Rough figures, taken from calculations and perturbed at random.

At the approximate HSE06 + SOC level, the hole barrier from the first layer into the second for the Hg₀.₄₃₇₅Zn₀.₂₅Cd₀.₃₁₂₅Te/Cd₀.₇₅Mg₀.₂₅Se₀.₀₆₂₅Te₀.₉₃₇₅ interface, coherently strained to (001)-oriented Hg₀.₆₈₇₅Zn₀.₃₁₂₅Te is about 0.30 eV.
If you need the top of the highest hop in which the guest moves for In migration by the vacancy mechanism in SnO2 (P42/mnm, rutile, on Sn's site, paired with a vacancy of Sn, charge -5) (remark: r2SCAN's barrier changed by -0.46 eV from the smaller supercell to the larger, so it may not be converged in the cell's size; The guest and the vacancy have formal charges of one sign, so they may repel, and be kept together only by the definition), approximate r2SCAN gives 1.4 eV.
[approximate r2SCAN+rVV10 with HSE06 band edges] The hole barrier for Im-3m Ta(100) on Ibam Ba2ZnBi2(010) (remark: this method failed a lab check: a barrier's change between two metals on one substrate) is about -0.1 eV.
The predicted vacancy formation energy for vacancy-mediated Mo diffusion on the Ti sublattice in Ti (P6₃/mmc, no. 194, hcp), using approximate r2SCAN, is 2.87 eV.
Approximate HSE06 predicts the binding energy (positive if they attract) (Fermi level at the conduction band's bottom) for the complex formed by Na at an interstitial site and substitutional B on the Si site (Naᵢ–B(Si)) in low quartz (SiO₂) (remark: the host may rearrange around B_Si–Na_i(-2); some electrons of B_Si–Na_i(-2) may be the host's own; the host may rearrange around Na_i(-1)) to be 0.47 eV.
We consider a film of PtSi (101) on CaAgP (101̄0) (remark: this method failed a lab check: a barrier's change between two metals on one substrate), for which the approximate r2SCAN+rVV10 with HSE06 band edges hole barrier is 0.21 eV.
For reference, the approximate r2SCAN+rVV10 work of separation for Pnma LaInO3(100) on Fd-3m Co3O4(110) is about 2.82 J/m².
Approximate r2SCAN+rVV10 with HSE06 band edges | a film of SrTl (111) on CrCl₃ (0001) (remark: this method failed a lab check: a barrier's change between two metals on one substrate) | electron barrier | about 0.9 eV
The free energy of segregation to grain boundaries that approximate r2SCAN assigns to Zn solute in W at 750 K is about -0.81 eV.
With the approximate HSE06 functional, the migration barrier (in all three dimensions) for vacancy-mediated Se diffusion on the P sublattice in GaP (-2 charge state) works out to 3.40 eV.
We consider the complex formed by H at an interstitial site and substitutional Cd on the In site (Hᵢ–Cd(In)) in InP, for which the approximate HSE06 binding energy (positive if they attract) (Cd_In(-1) + H_i(+1) → Cd_In–H_i(0)) is 0.4 eV.
According to approximate HSE06 + SOC, the electron barrier from the first layer into the second for the In₀.₆₈₇₅Ga₀.₃₁₂₅As/InAs₀.₃₇₅P₀.₆₂₅ interface, coherently strained to (001)-oriented InP equals 0.2 eV.
In this work, the transition level above valence band (0/-2) for Li on Ga's site next to S on O's site in beta-Ga2O3 (C2/m) at the approximate HSE06 level is about 2.44 eV.
Within the approximate r2SCAN approximation, the transition level above valence band (-1/-2) for the complex formed by an O monovacancy and substitutional Hf on the Al site (VO–HfAl) in corundum (Al₂O₃) takes the value 6.3 eV.
Within the approximate HSE06 approximation, the binding energy (positive if they attract) (between neutral defects) for the complex formed by substitutional N on the O site and substitutional C on the O site (NO–CO) in bixbyite In₂O₃ takes the value 3.77 eV.
For the 2D heterostructure PbI₂/PtSSe, approximate r2SCAN+rVV10 with HSE06 band edges gives the electron barrier from the lower sheet into the upper as 0.19 eV.
Note on the Cu Σ27(115) GB with S segregated to the large-volume substitutional site in the 2× supercell: segregation energy per defect with approximate HSE06 (Ansatz, on a learned potential's structure, mesh ang: 24) is 0.0 eV.
At the approximate HSE06 level, the transition level above valence band (+1/0) for F on O's site next to a vacancy of Hf in HfZrO4 (Pc, an ordered alloy) (remark: F_O–v_Hf(+1) can rearrange into a lower defect; the host may rearrange around F_O–v_Hf(+1); the host may rearrange around F_O–v_Hf(0); F_O–v_Hf can rearrange into a lower defect) is 1.0 eV.
